These notes report only estimates from a machine-learned model of what the named methods would give, not calculations or measurements. Some random noise has been added.

Surrogate r2SCAN | Se on the Si sublattice in the interfacial region of ScPt3/Si(111) (remark: an idealized interface) | interfacial dopant segregation energy | -1.7 eV
The defect-pair binding energy that surrogate HSE06 assigns to the Hf_Al substitutional defect in the first coordination shell of a single S atom replacing O in Al2O3 (C2/m) (remark: all defects neutral) is -1.0 eV.
When SiGe, ordered as zinc blende (the real alloy is random) containing a vacant Ge site and Br on the Si sublattice as nearest neighbours is treated with surrogate HSE06, the neutral-pair binding energy is 2.7 eV.
Surrogate r2SCAN puts the segregation energy per atom (most stable interface position minus a position inside the semiconductor) for the Zn_Si substitutional defect at the buried interface of HfNi2Si2-covered Si(111) (remark: an idealized interface) at -1.40 eV.
Property: pair binding energy (neutral charge states, negative if unbound); system: a defect pair in Sc2O3 (Ia-3) with an extra Mo atom between lattice sites next to substitutional Te on the O site; surrogate HSE06 value: 0.1 eV.
The relaxed separation work (lower of the values for leaving the impurity on the film or on the substrate) obtained with surrogate r2SCAN+rVV10 for the V(110)-on-bixbyite-type Y2O3(110) interface carrying 8.8 N atoms per square nanometre (remark: this method failed a lab check: a work of adhesion's change between two substrates) is 1.6 J/m².
The surrogate HSE06 prediction for the neutral binding energy (referenced to the two isolated neutral defects, positive if pairing is favoured) of zinc-blende ZnSe containing the Te-on-Se substitution and interstitial Sc as nearest neighbours is about 1.0 eV.
